These calculated values have been blurred a little, so none is exact.

[approximate r²SCAN+rVV10 with HSE06 band edges] The conduction band offset Ec(ZrNI) − Ec(In₂Se₃-up) for monolayer ZrNI stacked on monolayer In2Se3-up (remark: unreliable, as it has next to no gap) is 0.19 eV.
Here the conduction band offset Ec(CH) − Ec(PdSe₂) for monolayer CH stacked on monolayer PdSe₂ is given by approximate r²SCAN+rVV10 with HSE06 band edges as about 3.05 eV.
Based on approximate r²SCAN+rVV10 with HSE06 band edges, the conduction band offset Ec(MgBr₂) − Ec(PtTe₂) for MgBr2 on PtTe2 is estimated at about 1.8 eV.
For reference, the approximate r²SCAN+rVV10 with HSE06 band edges conduction band offset Ec(PtS₂) − Ec(MoTeSe) for monolayer PtS₂ stacked on monolayer MoTeSe is -0.19 eV.
In approximate r²SCAN+rVV10 with HSE06 band edges, the conduction band offset Ec(MoTeS) − Ec(WSeTe) associated with MoTeS on WSeTe (remark: unreliable, as it has next to no gap) is about -1.2 eV.
The approximate r²SCAN+rVV10 with HSE06 band edges conduction band offset Ec(HgI₂) − Ec(In₂Se₃-oct) for monolayer HgI₂ stacked on monolayer In2Se3-oct is 1.63 eV.
Property: conduction band offset Ec(LaOCl) − Ec(CaFI); system: LaOCl on CaFI; approximate r²SCAN+rVV10 with HSE06 band edges value: -0.8 eV.
The entry for monolayer In2Se3-tet stacked on monolayer WSe₂ records the approximate r²SCAN+rVV10 with HSE06 band edges conduction band offset Ec(In₂Se₃-tet) − Ec(WSe₂) as about -0.4 eV.
Estimated conduction band offset Ec(TeO₂) − Ec(GaS) for monolayer TeO₂ stacked on monolayer GaS (approximate r²SCAN+rVV10 with HSE06 band edges): about 0.69 eV.
For MoO3 on HfNBr (remark: unreliable, as it has next to no gap), we find the approximate r²SCAN+rVV10 with HSE06 band edges conduction band offset Ec(MoO₃) − Ec(HfNBr) to be about -1.91 eV.
The approximate r²SCAN+rVV10 with HSE06 band edges prediction for the conduction band offset Ec(In₂Se₃-oct) − Ec(TeO₂) of monolayer In2Se3-oct stacked on monolayer TeO₂ is about -2.38 eV.
For monolayer PtSTe stacked on monolayer HfS₂ (remark: unreliable, as it has next to no gap), the conduction band offset Ec(PtSTe) − Ec(HfS₂) expected from approximate r²SCAN+rVV10 with HSE06 band edges is 0.65 eV.
